palladium, Mn at infinite dilution / ML-DFT (r2SCAN) / heat of solution from its element: -1.6 eV